# Output of a DFT surrogate for real and hypothetical materials

Calculations on an Au(111)/SnO(001) stack with ML-r²SCAN+rVV10 with HSE06 band edges yield an Ec − EF at the interface of -0.30 eV.

With ML-r2SCAN, we obtain for TaCo2B4 (Immm) a ΔHf of -0.48 eV/atom.

Calculations on arsenic substituting for germanium (AsGe) in Ge5Si3 (R3m, no. 160) (in the growth that favours it most) with ML-r²SCAN with HSE06 band edges (remark: further charges may be stable) yield a formation energy (EF = Eg/2) of 0.59 eV.

With ML-r2SCAN, we obtain for Fe67Co14H19 glass (remark: a learned potential made the glass; the modulus is about 15% above a fully relaxed glass's) a Young's modulus (Y) of 143 GPa.

With ML-r2SCAN, we obtain for a neutral vacant potassium site (VK) in Hg2KBS4 (I-4, no. 82) (K-rich) a formation energy E_f of 3.23 eV.

With ML-r2SCAN, we obtain for a dilute Sn dopant in Ag (P6_3/mmc, no. 194) an impurity solution energy relative to its pure element of 0.04 eV.

Calculations on Nb2BrTe4 (2L) with ML-r²SCAN+rVV10 (remark: this method failed a lab check) yield a work of adhesion (Wad) of 0.353 J m-2.

Calculations on LaSbSiO6 (P312) with ML-r2SCAN yield a hole effective mass of 4.3 m0.

With ML-r²SCAN+rVV10, we obtain for (La2O3)0.73(B2O3)0.27 glass (remark: a learned potential made the glass) a mass density (ρ) of 5.67 g/cm^3.

With ML-r2SCAN, we obtain for crystalline Ru3Ti deposited on a-HfSiO4, with 7 interfacial O atoms per nm² (remark: a learned potential made the glass; this method failed a lab check) an effective work function (EWF) of 5.21 eV.

With ML-r2SCAN, we obtain for Zn3B2O6 (R-3c, no. 167) a static dielectric constant κ of 8.0.

Calculations on sulfur on the cesium site (SCs) in Ta2Cs3S11 (P2_1/c, no. 14) with ML-HSE06 (remark: further charges may be stable) yield a (+1/0) charge transition level above the VBM of 0.70 eV.